Estimates for ideal, clean interfaces

surrogate r2SCAN+rVV10 run on Pb (111) on top of CaMoO4 (001) (remark: this method failed a lab check: a work of adhesion's change between two substrates) finished: interfacial work of separation = 0.34 J/m^2
surrogate r2SCAN+rVV10 run on Cmc21 BaZnF4(010) on I-42d CuAlSe2(101) finished: interfacial work of separation = 0.54 J/m^2
surrogate r2SCAN+rVV10 run on TaC (100) deposited on ε-GaSe (0001) (remark: this method failed a lab check: work of separation) finished: interfacial work of separation = 0.59 J/m^2
surrogate r2SCAN+rVV10 run on P42/mnm IrO2(101) on Pc Ag2ZnSiO4(010) (remark: this method failed a lab check: work of separation) finished: interfacial work of separation = 1.49 J/m^2
surrogate r2SCAN+rVV10 run on Ca(001) on ZnO(11−20) (wurtzite structure) (remark: this method failed a lab check: a work of adhesion's change between two substrates) finished: interfacial work of separation = 1.81 J/m^2
surrogate r2SCAN+rVV10 run on CrSi2 (10-10) deposited on cubic C (110) finished: interfacial work of separation = 4.54 J/m^2
surrogate r2SCAN+rVV10 run on Mg (10-11) deposited on ZrSi2 (001) finished: interfacial work of separation = 1.97 J/m^2
surrogate r2SCAN+rVV10 run on Cd2GeAs4 (001) deposited on LiCl (100) finished: interfacial work of separation = 0.28 J/m^2
surrogate r2SCAN+rVV10 run on InPO4 (011) deposited on MgS (100) finished: interfacial work of separation = 0.98 J/m^2
surrogate r2SCAN+rVV10 run on BaF2 (110) deposited on SrN2O6 (110) finished: interfacial work of separation = 0.51 J/m^2
surrogate r2SCAN+rVV10 run on LaPb3 (110) deposited on TiSi2 (021) [Cmcm] finished: interfacial work of separation = 1.69 J/m^2
surrogate r2SCAN+rVV10 run on CuAl2 (110) deposited on K2PtCl4 (100) (remark: this method failed a lab check: work of separation) finished: interfacial work of separation = 0.43 J/m^2
surrogate r2SCAN+rVV10 run on NbO (100) deposited on SrMg (100) finished: interfacial work of separation = 2.48 J/m^2
surrogate r2SCAN+rVV10 run on Fm-3m LiCl(100) on P4/nmm NdOBr(001) finished: interfacial work of separation = 0.18 J/m^2
surrogate r2SCAN+rVV10 run on ZrSi2 (010) deposited on Sr2In2O5 (100) (remark: this method failed a lab check: work of separation) finished: interfacial work of separation = 3.38 J/m^2
surrogate r2SCAN+rVV10 run on Nb3Sn (100) deposited on ZnV2O6 (201) (remark: this method failed a lab check: work of separation) finished: interfacial work of separation = 2.86 J/m^2
surrogate r2SCAN+rVV10 run on Rh(111) on TiSi(001) (FeB structure) (remark: this method has passed no lab check, and failed one on pairs that react) finished: interfacial work of separation = 4.47 J/m^2
surrogate r2SCAN+rVV10 run on MoC (10-10) deposited on SrAgP (10-12) (remark: this method failed a lab check: work of separation) finished: interfacial work of separation = 2.02 J/m^2
surrogate r2SCAN+rVV10 run on NbAs (101) deposited on Pr2O2Te (103) (remark: this method failed a lab check: work of separation) finished: interfacial work of separation = 1.13 J/m^2
surrogate r2SCAN+rVV10 run on Pt2Si3 (10-10) deposited on TiSi2 (111) [Fddd] finished: interfacial work of separation = 2.34 J/m^2
surrogate r2SCAN+rVV10 run on WSi2 (001) deposited on PtGe2 (101) finished: interfacial work of separation = 2.76 J/m^2
surrogate r2SCAN+rVV10 run on Mo2N (101) deposited on RbO (001) (remark: this method failed a lab check: work of separation) finished: interfacial work of separation = 0.4 J/m^2
surrogate r2SCAN+rVV10 run on Sr (0001) deposited on MgCl2 (0001) (remark: this method failed a lab check: work of separation) finished: interfacial work of separation = 0.24 J/m^2
surrogate r2SCAN+rVV10 run on La (111) on top of B-terminated MgB2 (0001) (remark: this method has passed no lab check, and failed one on pairs that react) finished: interfacial work of separation = 4.39 J/m^2
surrogate r2SCAN+rVV10 run on ThRh3 (110) deposited on WN (10-10) finished: interfacial work of separation = 2.87 J/m^2
surrogate r2SCAN+rVV10 run on R-3m Y2C(0001) on P21/c Ba2Bi2O5(100) (remark: this method failed a lab check: work of separation) finished: interfacial work of separation = 3.19 J/m^2
surrogate r2SCAN+rVV10 run on Co2Al9 (101) deposited on AcH2 (111) finished: interfacial work of separation = 1.67 J/m^2
surrogate r2SCAN+rVV10 run on La2Sn2O7 (100) deposited on Ar (100) finished: interfacial work of separation = 0.19 J/m^2
surrogate r2SCAN+rVV10 run on CaPtO3 (010) deposited on PrCuS2 (001) finished: interfacial work of separation = 2.46 J/m^2
surrogate r2SCAN+rVV10 run on Bi (0001) on top of BaWO4 (001) (remark: this method failed a lab check: a work of adhesion's change between two substrates) finished: interfacial work of separation = 0.27 J/m^2
surrogate r2SCAN+rVV10 run on Ni2B (110) deposited on FePt (101) finished: interfacial work of separation = 3.59 J/m^2
surrogate r2SCAN+rVV10 run on Nb3B2 (110) deposited on Hf3Al3C5 (0001) finished: interfacial work of separation = 3.62 J/m^2